Surrogate-model predictions

Formula; Theory; Remark; Work of separation [J/m²]
Fe (110) on K-terminated cubic perovskite-type KMgF3 (001); ML-r²SCAN+rVV10; this method failed a lab check: a work of adhesion's change between two substrates; 0.27